Machine-learning estimates, not calculations

## YFeO<sub>3</sub>(001) (Pnma) with a Bi<sub>2</sub>Al<sub>4</sub>O<sub>9</sub>(010) (Pbam) overlayer
surrogate r2SCAN+rVV10 results
work of separation per unit area: 0.93 J/m^2

## Sn<sub>2</sub>S<sub>3</sub>(101) (Pnma) with a Co<sub>2</sub>MnSi(110) (Fm-3m) overlayer
surrogate r2SCAN+rVV10 results
remark: this method failed a lab check: work of separation
work of separation per unit area: 1.37 J/m^2

## TiRe(111) (Pm-3m) with a ScS(100) (Fm-3m) overlayer
surrogate r2SCAN+rVV10 results
work of separation per unit area: 2.84 J/m^2

## InSb(100) (F-43m) with a Ga<sub>2</sub>O<sub>3</sub>(100) (C2/m) overlayer
surrogate r2SCAN+rVV10 results
work of separation per unit area: 0.41 J/m^2